Estimates for ideal, clean interfaces

Task: estimate the ML-r2SCAN+rVV10 result for R-3c LaCuO3(01-12) on Fm-3m KF(100) (remark: this method failed a lab check: work of separation).
Answer: work of separation W$_{sep}$ 1.04 J/m²

Q: What does ML-r2SCAN+rVV10 give for Ru (0001)/Ta$_{2}$Si (112) (remark: this method has passed no lab check, and failed one on pairs that react)?
A: The work of separation W$_{sep}$ is 5.1 J/m².

Task: estimate the ML-r2SCAN+rVV10 result for P-3m1 Er2O2Se(01-11) on P63mc ZnO(11-20).
Answer: work of separation W$_{sep}$ 1.23 J/m²

Task: estimate the ML-r2SCAN+rVV10 result for the monoclinic MoO$_{2}$ (010)/ScAl$_{3}$ (111) interface.
Answer: work of separation W$_{sep}$ 2.72 J/m²

Q: What does ML-r2SCAN+rVV10 give for Ca(111) on GeO2(100) (rutile structure) (remark: this method failed a lab check: a work of adhesion's change between two substrates)?
A: The work of separation W$_{sep}$ is 2.45 J/m².

Q: What does ML-r2SCAN+rVV10 give for the ZrMo$_{2}$ (111)/Ag$_{2}$GeO$_{3}$ (010) interface (remark: this method failed a lab check: work of separation)?
A: The work of separation W$_{sep}$ is 4.34 J/m².

Q: What does ML-r2SCAN+rVV10 give for the bcc W (110)/WO$_{3}$ (001) interface (remark: this method failed a lab check: work of separation)?
A: The work of separation W$_{sep}$ is 1.54 J/m².

Task: estimate the ML-r2SCAN+rVV10 result for P4132 Ta3Al2C(100) on Fm-3m PbSe(100) (remark: this method failed a lab check: work of separation).
Answer: work of separation W$_{sep}$ 1.75 J/m²

Task: estimate the ML-r2SCAN+rVV10 result for Pm-3m Ti3AlN(100) on P21/m ZrTe3(001).
Answer: work of separation W$_{sep}$ 1.54 J/m²

Task: estimate the ML-r2SCAN+rVV10 result for the Nb$_{2}$GaC (0001)/MoP (10-11) interface.
Answer: work of separation W$_{sep}$ 4.53 J/m²

Q: What does ML-r2SCAN+rVV10 give for the Ta (110)/Gd$_{3}$BiO$_{3}$ (100) interface (remark: this method failed a lab check: work of separation)?
A: The work of separation W$_{sep}$ is 2.83 J/m².

Task: estimate the ML-r2SCAN+rVV10 result for the Cr$_{2}$AlC (0001)/ZnSnF$_{6}$ (01-12) interface (remark: this method failed a lab check: work of separation).
Answer: work of separation W$_{sep}$ 1.02 J/m²